# Approximate values from a learned model for known or invented materials (not first-principles results)

Task: estimate the ML-r²SCAN+rVV10 shifted to the HSE06 gap result for In3As5F12 [Cc].
Answer: photon energy at which the direct absorption coefficient reaches 10 μm⁻¹ 2.7 eV

Q: What does ML-r²SCAN shifted to the HSE06 gap give for Y6AgPt2AuSe14 [P-3m1]?
A: The photon energy at which the direct absorption coefficient reaches 10 μm⁻¹ is 1.9 eV.